Estimated by a model fitted to DFT

Formula  Symmetry  System  Method  Pair binding energy (energy cost of separating the pair) for neutral defects [eV]
monoclinic hafnium(IV) oxide  P21/c  La_Hf–Te_O complex  surrogate HSE06 hybrid DFT  2